At the ML model of the study of adsorption in HSE06 (starting from r²SCAN+rVV10's structures) level, the (10-1) surface plane of monoclinic Ag3AcBr6 in C2 shows a ΔE_S* (HSE06) of 0.97 eV.
At the ML-r²SCAN level, the (14-50) surface plane of rhombohedral Pd4Eu3 in R-3 shows an energy of adsorption of CO (r²SCAN meta-GGA) of -1.56 eV.
According to ML-BEEF-vdW, on RPBE's structures, the (01-11) surface of YSi2 in P-3m1 has an E_ads(H) from BEEF-vdW of -0.01 eV.
According to ML-RPBE, the (110) surface plane of cubic YSb in Fm-3m has an energy of adsorption of OH (GGA-RPBE) of -0.85 eV.
According to an ML model of the study of adsorption in HSE06+D4 (starting from r²SCAN's structures), the (10-11) surface plane of trigonal Fe6MgGe5 in P-3m1 has an energy change on hydrogen adsorption using the HSE06 hybrid functional with Grimme's D4 dispersion of -0.67 eV.
According to ML-RPBE, the (110) surface plane of orthorhombic Al5Sb3Se3 in Pmm2 has a chlorine adsorption energy calculated with the RPBE functional of -1.17 eV.
According to ML-BEEF-vdW, on RPBE's structures, the (11-26) surface plane of rhombohedral In3YN4 in R3m has an E_ads of CO (BEEF-vdW) of -1.36 eV.
According to an ML model of the study of adsorption in HSE06 (starting from r²SCAN's structures), the (10-10) surface plane of hexagonal SnCuNd3Se7 in P6_3 has an energy of adsorption of H2O from the Heyd–Scuseria–Ernzerhof (HSE06) functional of -0.84 eV.